## BiBa electrode on a-HfSiO$_{4}$
ML-DFT (r2SCAN) results
remark: a learned potential made the glass
unrelaxed work of separation: 1.45 J/m²